{"compound": "film of Sc(0001) on TaN-terminated Ta2N(11−21)", "method": "ML-r2SCAN+rVV10", "remark": "this method failed a lab check", "contact angle (CA) [°]": 0}
{"compound": "film of Ru(0001) on MgF2(101)", "method": "ML-r2SCAN+rVV10", "remark": "this method failed a lab check", "contact angle (CA) [°]": 143}
{"compound": "film of CoAl(110) on Y2Si2O7(110)", "method": "ML-r2SCAN+rVV10", "remark": "this method failed a lab check", "contact angle (CA) [°]": 128}
{"compound": "film of Bi(0001) on C-terminated W2C(110)", "method": "ML-r2SCAN+rVV10", "remark": "this method failed a lab check", "contact angle (CA) [°]": 0}
{"compound": "film of Ag(111) on YAlO3(010)", "method": "ML-r2SCAN+rVV10", "remark": "this method failed a lab check", "contact angle (CA) [°]": 82}
{"compound": "film of Ni(001) on Nb-terminated Nb2AlC(0001)", "method": "ML-r2SCAN+rVV10", "remark": "this method failed a lab check", "contact angle (CA) [°]": 24}
{"compound": "Rh(001) on BaO(001) (rock salt structure)", "method": "ML-r2SCAN+rVV10", "remark": "this method failed a lab check", "contact angle (CA) [°]": 126}
{"compound": "film of Ag(001) on BaWO4(101)", "method": "ML-r2SCAN+rVV10", "remark": "this method failed a lab check", "contact angle (CA) [°]": 131}
{"compound": "Ir(001) on W2B(101) (CuAl2 structure)", "method": "ML-r2SCAN+rVV10", "remark": "this method failed a lab check", "contact angle (CA) [°]": 46}
{"compound": "film of Cd(0001) on KCl(001)", "method": "ML-r2SCAN+rVV10", "remark": "this method failed a lab check", "contact angle (CA) [°]": 114}
{"compound": "film of Cu3Au(111) on VSi-terminated V3Si(001)", "method": "ML-r2SCAN+rVV10", "remark": "this method failed a lab check", "contact angle (CA) [°]": 1}
{"compound": "film of Sn(100) on KBr(110)", "method": "ML-r2SCAN+rVV10", "remark": "this method failed a lab check", "contact angle (CA) [°]": 121}
{"compound": "Ag(111) on LiF(001) (rock salt structure)", "method": "ML-r2SCAN+rVV10", "remark": "this method failed a lab check", "contact angle (CA) [°]": 134}
{"compound": "film of CuAu(101) on Mo2N(101)", "method": "ML-r2SCAN+rVV10", "remark": "this method failed a lab check", "contact angle (CA) [°]": 28}
{"compound": "film of Ag(001) on Sr-terminated SrVO3(001)", "method": "ML-r2SCAN+rVV10", "remark": "this method failed a lab check", "contact angle (CA) [°]": 109}
{"compound": "film of Ni(111) on Sn-terminated Ti2SnC(0001)", "method": "ML-r2SCAN+rVV10", "remark": "this method failed a lab check", "contact angle (CA) [°]": 72}
{"compound": "film of Ga(010) on RuB2(110)", "method": "ML-r2SCAN+rVV10", "remark": "this method failed a lab check", "contact angle (CA) [°]": 14}
{"compound": "film of Pt(001) on CoSi2(111)", "method": "ML-r2SCAN+rVV10", "remark": "this method failed a lab check", "contact angle (CA) [°]": 29}
{"compound": "Sr(111) on SnO2-ended BaSnO3(001) (cubic perovskite structure)", "method": "ML-r2SCAN+rVV10", "remark": "this method failed a lab check", "contact angle (CA) [°]": 0}
{"compound": "film of TiN(001) on Ti-terminated Ti2AlC(0001)", "method": "ML-r2SCAN+rVV10", "remark": "this method failed a lab check", "contact angle (CA) [°]": 47}
{"compound": "film of CuAu(101) on Ti-terminated Ti2GaC(0001)", "method": "ML-r2SCAN+rVV10", "remark": "this method failed a lab check", "contact angle (CA) [°]": 0}
{"compound": "film of RuAl(110) on PbF2(111)", "method": "ML-r2SCAN+rVV10", "remark": "this method failed a lab check", "contact angle (CA) [°]": 132}
{"compound": "film of Sb(0001) on Mo2C(110)", "method": "ML-r2SCAN+rVV10", "remark": "this method failed a lab check", "contact angle (CA) [°]": 0}
{"compound": "Nb(110) on MoN(10−10) (δ-MoN structure)", "method": "ML-r2SCAN+rVV10", "remark": "this method failed a lab check", "contact angle (CA) [°]": 49}